Output of a DFT surrogate for real and hypothetical materials.

At the ML-r²SCAN level, GePd2Te (P-6m2) shows an estimated band-gap energy (incl. SOC) of 0.00 eV. At the ML-r²SCAN level, Y2TaAg (P4/mmm) shows an estimated band-gap energy (incl. SOC) of 0.00 eV. According to ML-GW (G₀W₀@r2SCAN), InS6Sc3 (R3m) has an estimated band-gap energy (incl. SOC) of 2.50 eV. According to ML-r²SCAN, titanite-type AlCaO5Ta has an estimated band-gap energy (incl. SOC) of 4.38 eV. At the ML-r2SCAN+rVV10 level, Se9W2 (C2/c) shows an estimated band-gap energy (incl. SOC) of 1.00 eV. According to ML-r²SCAN, Ga4MgMo4Zn6 (Pc) has an estimated band-gap energy (incl. SOC) of 0.00 eV. According to ML-HSE, FeRu2Se4 (P42/mbc) has an estimated band-gap energy (incl. SOC) of 0.31 eV. According to ML-HSE, Br4Ca6F12LiNa3 (P21) has an estimated band-gap energy (incl. SOC) of 6.31 eV. At the ML-r²SCAN level, Sc2Pt4AuGa3 (P-4m2) shows an estimated band-gap energy (incl. SOC) of 0.00 eV. At the ML-r2SCANh level, In3Sc27Rh2O48 (P1) shows an estimated band-gap energy (incl. SOC) of 3.50 eV. At the ML-HSE level, CsRbSiTe3 (P21/c) shows an estimated band-gap energy (incl. SOC) of 1.98 eV. At the ML-HSE level, In2S2SbSi (P3m1) shows an estimated band-gap energy (incl. SOC) of 0.25 eV. At the ML-r²SCAN level, HfInMg4Pd6 (I4/mcm) shows an estimated band-gap energy (incl. SOC) of 0.00 eV. At the ML-r²SCAN level, C2Cr4OSb (P-6m2) shows an estimated band-gap energy (incl. SOC) of 0.00 eV. At the ML-r2SCAN+rVV10 level, Ga37As34 (P3) shows an estimated band-gap energy (incl. SOC) of 0.00 eV. According to ML-r²SCAN, Ca2IrPd3Te4 (P-4m2) has an estimated band-gap energy (incl. SOC) of 0.00 eV.